compound & space group & case & theory & electron work function [eV] \\
\hline
Ga3Hf4Y2N3 & No. 63 & (110)-oriented surface & ML-r2SCAN & 3.2 \\
YGa2Te3 & Immm & (114) surface & ML-RPBE & 4.2 \\
La4In3CoAgB8Ru3 & No. 129 & (111)-oriented surface & ML-r2SCAN & 3.6 \\
Sn3CuZr5 & No. 193 & (11-20)-oriented surface & ML-r2SCAN & 4.1 \\